Crystal; Symmetry; Method; Remark; Result
AuAlS2 (11-24) surface; P63/mmc; ML-r2SCAN meta-GGA; -; surface energy γ 0.6 J/m²
Ba3Rh/a-ZrO2 interface; -; ML-r2SCAN meta-GGA; a learned potential made the glass; work of separation with slabs frozen at the interface geometry 2.6 J/m²